Estimates for ideal, clean interfaces

ML-predicted r²SCAN+rVV10 gives P42/ncm AuBr(001) on P-4m2 InGaP2(112) [zincblende (110)] an interface separation energy of 0.24 J/m².